Crystal	Symmetry	Method	Magnetic transition temperature (MFA) [K]
TlCrGeS₃	No. 11	ML-r2SCAN+rVV10	222
Bi2CoPdO5	P2/m	ML-r2SCAN+U	47
VNiAg2	Immm	ML-r²SCAN	563
VNiIr₂	No. 123	ML-r²SCAN	120